{"formula": "TiHf6W5", "sg": "Immm", "case": "(101) surface", "xc": "ML-r2SCAN meta-GGA", "surface energy [J/m2]": 2.4}
{"formula": "Ba2CaN2", "sg": "Ibam", "case": "(101) surface", "xc": "ML-r²SCAN+rVV10", "surface energy [J/m2]": 0.6}
{"formula": "C2N2TaZr3", "sg": "No. 166", "case": "(10-11) surface", "xc": "ML-r2SCAN meta-GGA", "surface energy [J/m2]": 2.7}
{"formula": "Ca2O6RhTa", "sg": "No. 14", "case": "(001) surface", "xc": "ML-r2SCAN meta-GGA", "surface energy [J/m2]": 1.6}
{"formula": "BaV3NS4", "sg": "Cm", "case": "(010) surface", "xc": "ML-r2SCAN meta-GGA", "surface energy [J/m2]": 0.8}
{"formula": "Cr3GeN", "sg": "No. 63", "case": "(011) surface", "xc": "ML-r2SCAN meta-GGA", "surface energy [J/m2]": 1.6}
{"formula": "AsPS2Si2Ti", "sg": "No. 62", "case": "(100) surface", "xc": "ML-r²SCAN+rVV10", "surface energy [J/m2]": 0.2}
{"formula": "Bi4MnTe5", "sg": "No. 139", "case": "(114) surface", "xc": "ML-r²SCAN+rVV10", "surface energy [J/m2]": 0.4}
{"formula": "La2ZrTaReOs3", "sg": "Pmm2", "case": "(001) surface", "xc": "ML-r2SCAN meta-GGA", "surface energy [J/m2]": 1.4}
{"formula": "FrI3Pb", "sg": "No. 167", "case": "(01-18) surface", "xc": "ML-r²SCAN+rVV10", "surface energy [J/m2]": 0.2}
{"formula": "Fe7NiSb8Rh16", "sg": "P4/mnc", "case": "(111) surface", "xc": "ML-r2SCAN meta-GGA", "surface energy [J/m2]": 1.4}
{"formula": "Tb(SO3)F", "sg": "P21/m", "case": "(100) surface", "xc": "ML-r2SCAN meta-GGA", "surface energy [J/m2]": 0.5}
{"formula": "Na3FeS3", "sg": "P21/c", "case": "(212) surface", "xc": "ML-r2SCAN meta-GGA", "surface energy [J/m2]": 0.4}
{"formula": "Li5Sn2Bi5", "sg": "C2/m", "case": "(10-1) surface", "xc": "ML-r²SCAN+rVV10", "surface energy [J/m2]": 0.4}
{"formula": "Ca16Ga10Mg24Pt5", "sg": "No. 12", "case": "(001) surface", "xc": "ML-r2SCAN meta-GGA", "surface energy [J/m2]": 0.8}
{"formula": "Ni2STe", "sg": "No. 33", "case": "(100) surface", "xc": "ML-r2SCAN meta-GGA", "surface energy [J/m2]": 0.4}